Neural-network predictions for possibly hypothetical materials (not simulated directly):

ZnInPTe (R3m), Te migration by the interstitial mechanism, path: the easiest
functional: ML-HSE06 on a learned potential's paths
migration energy ΔE_m: 0.4 eV

AlS (Pnnm, No. 58), sulfur vacancy diffusion, ion charge: -2, path: the easiest
functional: ML-r2SCAN on a learned potential's paths
migration energy ΔE_m: 1.2 eV

Bi2Se3 (P21/m), Bi migration by the vacancy mechanism, charge: 3, path: the easiest
functional: ML-r2SCAN+rVV10 on a learned potential's paths
migration energy ΔE_m: 1.1 eV

W₃S (Pm-3n, No. 223), tungsten vacancy diffusion, path: the easiest
functional: ML-r2SCAN on a learned potential's paths
migration energy ΔE_m: 1.9 eV

Gd6WO12 (R-3), Gd migration by the vacancy mechanism, charge: 3, path: the easiest
functional: ML-HSE06 on a learned potential's paths
migration energy ΔE_m: 2.5 eV

ordered ZnTe₀.₈₇₅S₀.₁₂₅ (F-43m, No. 216), zinc vacancy diffusion, ion charge: 2, path: the easiest
functional: ML-HSE06 on a learned potential's paths
migration energy ΔE_m: 1.1 eV

HfZrP6 (Pm), P migration by the interstitial mechanism, path: the easiest
functional: ML-r2SCAN+rVV10 on a learned potential's paths
migration energy ΔE_m: 0.8 eV

Sr₂Zn₃O₅ (Cmmm, No. 65), migration of the strontium interstitial, ion charge: 2, path: the easiest
functional: ML-r2SCAN on a learned potential's paths
migration energy ΔE_m: 0.8 eV